Estimated by a model fitted to DFT

Within surrogate HSE06, a defect pair of antisite Hf on the O sublattice and a vanadium interstitial in m-hafnium(IV) oxide is found to have a binding energy E_b (positive means attraction) for Hf_{O}′ + vanadium_{i}^× -> (Hf_{O}–vanadium_{i})′ of 1.7 eV.

Within estimated HSE06, Hf on In's site next to interstitial In in zinc-blende InP (space group F-43m) is found to have a binding energy E_b (positive means attraction) for Hf_{In}^• + In_{i}^••• -> (Hf_{In}–In_{i})^•••• of -0.87 eV.

Within ML-estimated HSE06, the F-Li pair (F_{O}–Li_{Al}) in α-aluminum(III) oxide is found to have a binding energy E_b (positive means attraction) for Fermi level at the valence band maximum of 0.12 eV.

Cd on Al's site next to Zn on Al's site in wurtzite AlN (space group P63mc) was studied in estimated HSE06, where its binding energy E_b (positive means attraction) for Cd_{Al}^• + Zn_{Al}^× -> (Cd_{Al}–Zn_{Al})^• equals 0.19 eV.

Within estimated HSE06, Ga on Si's site next to interstitial vanadium (V, which isn't a vacancy) in diamond cubic Si (space group Fd-3m) is found to have a binding energy E_b (positive means attraction) for Fermi level at the valence band maximum of 1.1 eV.

The In-Sr pair (In_{Ga}–Sr_{Ga}) in zinc blende gallium monoarsenide (space group #216) was studied in ML-predicted HSE06, where its binding energy E_b (positive means attraction) for In_{Ga}^× + Sr_{Ga}′ -> (In_{Ga}–Sr_{Ga})′ equals -0.03 eV.

Within ML-HSE06, the Hf-Cl pair (Hf_{Zr}–Cl_{i}) in monoclinic zirconium(IV) oxide (space group #14) is found to have a binding energy E_b (positive means attraction) for Hf_{Zr}^× + Cl_{i}′ -> (Hf_{Zr}–Cl_{i})′ of 0.12 eV.

The Hf-Zn pair (Hf_{Ti}–Zn_{Ti}) in anatase (titanium(IV) oxide) was studied in ML-HSE06, where its binding energy E_b (positive means attraction) for Fermi level at the conduction band minimum equals 0.03 eV.